| Compound | Symmetry | System | Functional | Remark | Result |
|---|---|---|---|---|---|
| amorphous 72.6Ta2O5–16Al2O3–11.3HfO2 (mol%) | - | - | ML-r2SCAN with HSE06's shift | a learned potential made the glass; this method failed a lab check | estimated Tauc gap 4.7 eV |
| rhombohedral BiLa3Li4Se8 | R-3m | - | ML-r²SCAN | without LO-TO splitting | maximum zone-center phonon frequency (no LO-TO splitting) 247 cm-1 |
| CaSO4(001) grown on GaGeTe(0001) | - | - | ML-r2SCAN+rVV10 with HSE06 band edges | - | valence band offset (CaSO4 relative to GaGeTe) -3.7 eV |
| monoclinic MoAlO4 | C2/m | S_O | ML-HSE | further charges may be stable | trap level E_t − E_v (+1/0) 1.1 eV |
| orthorhombic Bi2MgBa2 | Cmc2_1 | Al_Mg, in the growth regime where the defect forms most readily | ML-r2SCAN+rVV10 with HSE06 band edges | further charges may be stable | formation energy for E_F in the middle of the band gap 0.4 eV |
| a-SiO2/(Ag,Nd)O_x/a-HfO2 (Ag:Nd = 75:25 in the interlayer) | - | - | ML-r²SCAN | a learned potential made the glass; this method failed a lab check; the HfO2 is largely crystalline | threshold voltage shift -0.89 V |
| a-Al0.53Y0.47O1.128N0.248 | - | - | ML-r²SCAN | a learned potential made the glass | form. energy -3.0 eV per atom |
| triclinic Co2Mn3CrNp6O24 | P1 | - | ML-r2SCAN+U | - | electron band mass 8 m_0 |
| C13H15P5O2S | P-1 | - | ML-r2SCAN+rVV10 | - | electron band mass 5 m_0 |
| orthorhombic CdSc2Hf5N5(101) | Pmmn | - | ML-r²SCAN | - | E_surf 1.9 J/m^2 |
| monoclinic Ti4Sn3Li2Rb3O12 | C2/m | - | ML-r2SCAN+U | - | high-frequency relative permittivity 5.4 |
| amorphous Al54Rh28Ta18 oxide | - | - | ML-r²SCAN | a learned potential made the glass | form. energy -2.7 eV per atom |